These calculated values have been blurred a little, so none is exact

Formula  Space group  System  Functional  Remark  Result
ferroelectric orthorhombic HfO₂  -  H at an interstitial site complexed with a vacancy on the Hf sublattice  approximate DFT-HSE06  the host may rearrange around v_Hf–H_i(+1); the host may rearrange around v_Hf–H_i(0)  charge-state transition level (+/0) referenced to the VBM 1.23 eV
monoclinic ZrO₂  -  C-for-O substitution complexed with a C-for-O substitution  approximate DFT-HSE06  C_O–C_O(+8) has rearranged away from the named sites; C_O–C_O(+8) may not be converged; C_O–C_O(+6) may not be converged; a level of C_O–C_O may be missing  charge-state transition level (8+/6+) referenced to the VBM 1.31 eV
zinc-blende GaAs  F-43m  Ga on As's site next to Zn on Ga's site  approximate DFT-HSE06  -  charge-state transition level (0/−) referenced to the VBM 0.11 eV
quartz (SiO₂)  P3₂21, trigonal  Ga-for-Si substitution complexed with a B-for-Si substitution  approximate DFT-HSE06  -  charge-state transition level (−/2−) referenced to the VBM 4.32 eV